Surrogate-model predictions

* orthorhombic Al4CO4(110) with a trigonal Ti6O(0001) overlayer: ML-predicted r2SCAN+rVV10 (remark: this method failed a lab check: work of separation) work of separation 2.17 J/m²